Surrogate-model predictions

Within estimated HSE06, a complex of a Zr_Hf substitution and a Cr atom at an interstitial site in monoclinic HfO2 is found to have a binding energy of the neutral pair of 0.1 eV. C on Si's site next to interstitial Fe in 4H-SiC (space group P63mc) was studied in ML-HSE06 (remark: shallow levels aren't counted), where its +1/0 level relative to the VBM equals 2.39 eV.